# ML estimates for materials that may not exist (not first-principles results)

When As2RhPdAl2 (P-6m2) is calculated with ML-r²SCAN, the interband imaginary permittivity ε″ at 0.75 eV is 32.1.

We ran ML-r²SCAN on Ag2FeSc (I4/mmm, #139) and found that its interband imaginary permittivity ε″ at 0.75 eV is 39.8.

We ran ML-r²SCAN on GaZnPtTi (F-43m, #216) and found that its interband imaginary permittivity ε″ at 0.75 eV is 5.2.

We ran ML-r²SCAN on Fe5Rh3Tm2 (Ibam, #72) and found that its interband imaginary permittivity ε″ at 0.75 eV is 50.0.

We ran ML-r²SCAN+rVV10 on BiPd2BaSb (P4/nmm, #129) and found that its interband imaginary permittivity ε″ at 0.75 eV is 36.6.

We ran ML-r²SCAN+rVV10 on MgY6Te3S2 (C2/m, #12) and found that its interband imaginary permittivity ε″ at 0.75 eV is 27.6.

When Hf3ZnB4 (Pmmm) is calculated with ML-r²SCAN, the interband imaginary permittivity ε″ at 0.75 eV is 27.8.

When BiPd6Te (P4/mmm, #123) is calculated with ML-r²SCAN, the interband imaginary permittivity ε″ at 0.75 eV is 29.0.

We ran ML-r²SCAN on ZnPt3Sr2Sb4 (P-4m2, #115) and found that its interband imaginary permittivity ε″ at 0.75 eV is 35.5.

When Sr5Sn4 (C2/m) is calculated with ML-r²SCAN, the interband imaginary permittivity ε″ at 0.75 eV is 7.1.

When BiIn2Nb10Te17 (P63mc, #186) is calculated with ML-r²SCAN+rVV10, the interband imaginary permittivity ε″ at 0.75 eV is 11.8.

We ran ML-r²SCAN on Ba3Hf6Nb2Si16Ag5 (P3m1, #156) and found that its interband imaginary permittivity ε″ at 0.75 eV is 31.9.

When Ru2ZnSn (Fm-3m) is calculated with ML-r²SCAN, the interband imaginary permittivity ε″ at 0.75 eV is 11.8.

We ran ML-r²SCAN on Al2ZnPt2NiSr3 (Amm2, #38) and found that its interband imaginary permittivity ε″ at 0.75 eV is 42.2.

We ran ML-r²SCAN on ZrTaMg (I4mm, #107) and found that its interband imaginary permittivity ε″ at 0.75 eV is 42.1.

When Cu2Ga7Mg4 (C2/m, #12) is calculated with ML-r²SCAN, the interband imaginary permittivity ε″ at 0.75 eV is 80.